Estimates for ideal, clean interfaces

[ML-r2SCAN+rVV10] tantalum nitride (100) [Fm-3m] deposited on Y6WO12 (01-12) [R-3] (remark: this method failed a lab check: work of separation): work of separation = 1.89 J/m2
[ML-r2SCAN+rVV10] aluminum diboride (0001) [P6/mmm] deposited on niobium iron antimonide (110) [F-43m] (remark: this method failed a lab check: work of separation): work of separation = 2.92 J/m2